Surrogate-model predictions

We ran ML-predicted HSE06 on the nearest-neighbour pair of N at an interstitial site and Lu occupying one Hf site in monoclinic HfO2 (space group P21/c) (remark: shallow levels aren't counted) and found that its position of the -1/-2 level above the VBM is 2.87 eV.